Be4MnO5 [P2_1]; ML-r2SCAN+U; bulk elastic modulus 195 GPa
Hg4KNbSe7Zn [R3m]; ML-r2SCAN; r2SCAN electronic dielectric constant 7.8
GeI6PbSn4 [P2_1/c]; ML-r2SCAN+rVV10; heat of formation -0.4 eV atom⁻¹
SnS(100) on top of cubic TaN(100); ML-r2SCAN+rVV10 (remark: this method failed a lab check); work of separation W_sep 0.9 J m-2
Ca2In3Pt3 [Pmmm], (001) surface plane; ML-r2SCAN; workfunction 3.4 eV
film of a-Al0.6Ge0.4O1.24N0.31 on Si; ML-r2SCAN with hybrid band edges (remark: a learned potential made the glass; this method failed a lab check); ΔEc (Al0.6Ge0.4O1.24N0.31 relative to Si) 0.7 eV
CrMg30O32V [P4/mmm]; ML-r2SCAN+U; shear modulus G 125 GPa
F2H14MnO6P2Pb12 [P-1]; ML-r2SCAN+rVV10; heat of formation -0.7 eV atom⁻¹
Au3Mg on amorphous ZrO2; ML-r2SCAN (remark: a learned potential made the glass); work of separation with slabs frozen at the interface geometry 1.5 J m-2
GaN2Zn [Pna2_1]; ML-r2SCAN; shear modulus G 69 GPa
K2Na4O11Sr4U2 [P1]; ML-r2SCAN+rVV10; heat of formation -2.7 eV atom⁻¹
Si3Zr [R-3m], (01-12) surface plane; ML-r2SCAN; surface energy γ 1.2 J m-2
N2SrZr [Pca2_1]; ML-r2SCAN+rVV10; heat of formation -1.6 eV atom⁻¹
BaCa2O8V2 [R-3m], (01-15) surface plane, from the bulk band edges; ML-r2SCAN; ionization potential (IP) 7.1 eV
Cu2CoSn3S8 [R-3m], (10-11) surface; ML-r2SCAN; surface energy γ 0.5 J m-2
Ga(010) deposited on orthorhombic perovskite-type LaInO3(010); ML-r2SCAN+rVV10 (remark: this method failed a lab check); work of separation W_sep 2.1 J m-2
AlB2Ca3Ni6 [R-3m], Ni vacancy migration, path: the easiest; ML-r2SCAN on a learned potential's paths; activation energy for migration 1.6 eV
amorphous As0.54Te0.46; ML-r2SCAN+rVV10 (remark: a learned potential made the glass); energy of formation from the elements 0.1 eV atom⁻¹
rhombohedral InSe(0001)/Cu2CdSnS4(001) heterojunction; ML-r2SCAN+rVV10 with HSE06 band edges; hole barrier from InSe into Cu2CdSnS4 -0.5 eV
AgAu2LiO6Ti2 [C2], (132) surface plane; ML-RPBE; adsorption energy of atomic oxygen at the GGA-RPBE level 2.6 eV
SrMg2Sb2(0001) on top of Cs2PbCl6(111); ML-r2SCAN+rVV10 (remark: this method failed a lab check); work of separation W_sep 1.1 J m-2
monolayer MoTe2 contacted by Mo(110); ML-r2SCAN+rVV10 with HSE06 band edges (remark: this method failed a lab check); n-SBH 0.6 eV
NaYS2(10-14)/CaSe(100) heterojunction; ML-r2SCAN+rVV10 with HSE06 band edges; hole barrier from NaYS2 into CaSe -0.8 eV
Er3GeH3Se4 [P1], H vacancy migration, ion charge: 2, path: the easiest; ML-HSE06 on a learned potential's paths; activation energy for migration 0.8 eV
BaGa2MgRu [R3m]; ML-r2SCAN; plasma frequency ωp 3.3 eV
monolayer GaS contacted by AuIn2(111); ML-r2SCAN+rVV10; unrelaxed interfacial cleavage energy 0.3 J m-2
monolayer HfS2 contacted by HfN(100); ML-r2SCAN+rVV10; unrelaxed interfacial cleavage energy 2.0 J m-2
amorphous Sm0.7Ge0.3O1.35 on GaN; ML-r2SCAN with hybrid band edges (remark: a learned potential made the glass; this method failed a lab check; 4f levels left out); ΔEc (Sm0.7Ge0.3O1.35 relative to GaN) 1.3 eV
CNZr2 [R-3m], (11-20) surface plane; an ML model of the study of adsorption in HSE06 (starting from r2SCAN's structures); ΔE_ads(CO) at the HSE06 level -1.4 eV
HNO3 [R-3c]; ML-r2SCAN; r2SCAN electronic dielectric constant 2.6
Na3NbO4 (trisodium niobate) [P-43m], O self-interstitial (O_i); ML-HSE06 (remark: further charges may be stable); (+1/0) level relative to the valence band maximum 0.7 eV
SrSn3Se4 [Cmmm], (110) surface; ML-r2SCAN; surface energy γ 0.2 J m-2